Surrogate-model predictions (not calculations):

- Th2BeSrN4 (space group Cmcm), (001) slab: ML-DFT (r2SCAN) surface energy σ 1.02 J/m²